Estimates, from a fitted model

For each compound: ML-estimated elastic modulus E [GPa]; ML-estimated melting temperature [K]
YbMgSi₄As₀.₈N₆.₂ is 268 2253
Hf0.25Nb0.75B2 is 544 3305
AlEu₂Ni₉ is 153 1570
Ti₀.₄Hf₀.₆C₀.₉₆₄ is 444 3636
C₂Ge₀.₇Si₀.₃Ti₃ is 317 2467
CaCu₃O₁₂Zr₄ (Im3̄) is 235 2073
C₃PdTiW is 322 2119
Fe₂MnC₀.₈Al₀.₂ is 243 1575
Fe₀.₈₄₆Mn₀.₀₉₄O is 142 1555
BMoSn (Cmcm) is 251 1727
MgBi2MoPd2 is 89 1043
Na3CaAl3O7 is 109 1690
Ti₀.₁V₀.₉C is 459 2732
HKO₄W is 31.5 793
LaO₁₂Sc₇ is 230 2480
Sc₀.₃₅F₂.₆₅ (Fd3̄m) is 20.8 286
Hf₂Nd₂Se₇ is 83 1747
Ti₀.₉₉In₀.₀₁ is 120 1855
W0.5Mo0.5O3 is 132 1352
NNbS is 201 1812
CCo₆Pt₆ is 220 1505
Tb₀.₉₅Ho₀.₀₅ (P6₃/mmc) is 57 1537
Ta₀.₀₆Fe₀.₉₄ is 216 1662
PrP₀.₉As₀.₁ is 119 2389
TbGa2Mn3 is 144 1463
Fe4C is 176 1394
Hf₅Si₃ is 238 2824
BOs₂ is 435 2394
CSn₂Te is 49.3 872
CNNb₄O₆Ti is 280 2033
Hf₀.₃₈W₀.₆₂C is 436 3262
La₀.₇₂Ho₂.₂₈NbO₇ is 193 2302